Surrogate-model predictions

{"formula": "Pm-3m HfIr3(110) on P4/mbm Ta3B2(100)", "xc": "ML-estimated r²SCAN+rVV10", "work of separation W_sep [J/m²]": 6.51}
{"formula": "hexagonal Tm(0001) on hexagonal NbSi2(0001)", "xc": "ML-estimated r²SCAN+rVV10", "work of separation W_sep [J/m²]": 3.39}
{"formula": "F-43m NiMnSb(111) on P6/mmm YCo5(0001)", "xc": "ML-estimated r²SCAN+rVV10", "work of separation W_sep [J/m²]": 3.93}
{"formula": "Pm-3m VTc(111) on R-3m GeSb2Te4(0001)", "xc": "ML-estimated r²SCAN+rVV10", "remark": "this method failed a lab check: work of separation", "work of separation W_sep [J/m²]": 2.51}